ML-DFT-r2SCAN predicts that rhombohedral strontium nitride fluoride (R-3m) has a hole mass of 9.2 m_e.
ML-DFT-r2SCAN predicts that Mg2Pd4Ag3 (C2/m) has a formation energy of -0.35 eV per atom.
ML-DFT-r2SCAN gives tetragonal In<sub>4</sub>Ta<sub>4</sub>Sr<sub>5</sub> (I4/m) a bulk modulus of 40.6 GPa.
ML-r2SCAN with HSE06 band edges gives Zr5Si3 on 4H-SiC(000-1) (remark: this method failed a lab check) an electron barrier of 1.17 eV.
ML-r2SCAN+rVV10 gives the Zn(0001)–LaScO<sub>3</sub>(001) interface (remark: this method failed a lab check) a work of separation of 0.85 J/m².
ML-r2SCAN+rVV10 gives rhombohedral ZrSc<sub>3</sub>Rb<sub>3</sub>Se<sub>8</sub> (R-3m) a hole mass of 0.55 m_e.
ML-DFT-r2SCAN gives an Al<sub>3</sub>V/a-HfO<sub>2</sub> gate stack (remark: a learned potential made the glass) a unrelaxed work of separation of 1.88 J/m².
ML-r2SCAN+rVV10 with HSE06 band edges predicts that In replacing Cd in tetragonal CdAg<sub>2</sub>SiS<sub>4</sub> (I-42m) (in the growth regime where the defect forms most readily) (remark: further charges may be stable) has a formation energy with Fermi level in mid gap of 0.48 eV.
ML-r2SCAN with HSE06 band edges predicts that the BAs(001)/V<sub>3</sub>Si interface (remark: this method failed a lab check) has an electron barrier of 1.13 eV.
ML-r2SCAN+U+rVV10 predicts that NaGd2Br6 (P-31m) has a formation energy of -1.98 eV per atom.
ML-DFT-r2SCAN predicts that the (10-11) surface of Sr2PtInAlAs3 (P3m1) has a surface energy of 0.73 J/m².
ML-HSE06 with spin–orbit coupling predicts that GaAs/In0.3125Al0.6875As on InP(110) (remark: this method failed a lab check) has a hole barrier from the first layer into the second of 0.43 eV.
ML-r2SCAN+U and HSE06 gives tetragonal Fe<sub>2</sub>Sr<sub>3</sub>O<sub>4</sub>Br<sub>2</sub> (I4/mmm) an electronic permittivity of 3.98.
ML-r2SCAN with HSE06 band edges predicts that In on Si's site in Si (Fd-3m) (in the growth that favours it most) (remark: further charges may be stable) has a formation energy with Fermi level in mid gap of 1.41 eV.
ML-r2SCAN+rVV10 with HSE06 band edges predicts that the Ag(110)/single-layer α-In<sub>2</sub>Se<sub>3</sub> (tetrahedral In down) contact (remark: this method failed a lab check) has an electron barrier of 0.11 eV.
ML-DFT-r2SCAN gives the orthorhombic ZrMg(001) surface (Cmme) an adsorption energy of H by r2SCAN of -0.39 eV.
ML-DFT-r2SCAN predicts that triclinic C<sub>22</sub>H<sub>8</sub>F<sub>8</sub> (P-1) has an electronic permittivity by r2SCAN of 3.00.
ML-DD-RSH-CAM gives an O-site vacancy in monoclinic AlIn<sub>2</sub>O<sub>4</sub> (C2/m) (remark: further charges may be stable) a transition level above valence band (+1/0) of 2.02 eV.
ML-DFT-r2SCAN predicts that AlNi7Pt8 (C2/m) has a bulk modulus of 226 GPa.
ML-DFT-HSE06 predicts that Ta replacing Sn in monoclinic Sn<sub>2</sub>Zr<sub>3</sub>Se<sub>8</sub> (C2/m) (remark: further charges may be stable) has a transition level above valence band (+1/0) of 0.84 eV.
ML-r2SCAN+rVV10 predicts that CsKLa6C2I12 (Pbcm) has a formation energy of -1.58 eV per atom.
ML-r2SCAN with HSE06's shift predicts that amorphous Si–Mg–Ge–O (24.2 at.% Si, 8.3 at.% Mg, 3.6 at.% Ge and 63.9 at.% O) (remark: a learned potential made the glass; this method failed a lab check) has an estimated Tauc gap of 5.65 eV.
ML-DFT-r2SCAN gives trigonal Ti<sub>16</sub>Y<sub>13</sub>N<sub>30</sub> (P-3m1) an estimated band gap of 0.00 eV.
ML-DFT-r2SCAN gives tetragonal HfAlPrSrO<sub>6</sub> (P4/nmm) a bulk modulus of 189 GPa.
ML-r2SCAN+rVV10 predicts that the Ti<sub>2</sub>PTe<sub>2</sub> bilayer (remark: this method failed a lab check) has a work of separation of 0.371 J/m².
ML-DFT-r2SCAN gives the cubic Ga<sub>6</sub>Ba<sub>4</sub>O<sub>13</sub>(211) surface (I-43m) an ionization potential of 4.36 eV.
an ML model of the study of a defect (r2SCAN, against HSE06's band edges) gives K replacing Ba in orthorhombic Ta<sub>2</sub>Ba<sub>2</sub>O<sub>7</sub> (Cmcm) (remark: further charges may be stable) a defect's formation energy in mid-gap, under the growth that favours it of 0.27 eV.
ML-DFT-HSE06 predicts that Cu at an interstitial site in trigonal selenium (P3<sub>1</sub>21) (remark: further charges may be stable) has a transition level above valence band (0/-1) of 1.19 eV.
ML-r2SCAN with HSE06 band edges predicts that antisite Mo on the Sc sublattice in monoclinic Mo<sub>4</sub>ScCs<sub>5</sub>O<sub>16</sub> (C2/c) (remark: further charges may be stable) has a transition level above valence band (+1/0) of 3.30 eV.
ML-r2SCAN+rVV10 gives monoclinic Bi<sub>5</sub>In<sub>2</sub>Cd<sub>2</sub>Li<sub>5</sub> (C2/m) a shear modulus of 15.3 GPa.
an ML model of a learned potential gives amorphous Ta–Si–Y–O (19.5 at.% Ta, 9.1 at.% Si, 1.8 at.% Y and 69.6 at.% O) a density of 5.37 g/cm³.
ML-DFT-r2SCAN gives the (001) surface of AlAsO4·H2O (P-1) an ionization potential of 7.74 eV.